ML-r2SCAN+rVV10 predicts that amorphous In41Sb24Si22Ge13 oxide (remark: a learned potential made the glass) has a Young's modulus of 87 GPa.
ML-r2SCAN+rVV10 predicts that a-ZrO2-MgO-GeO2-In2O3 (molar ratio 40.4:27.3:23:9.3) (remark: a learned potential made the glass) has a Young's modulus of 115 GPa.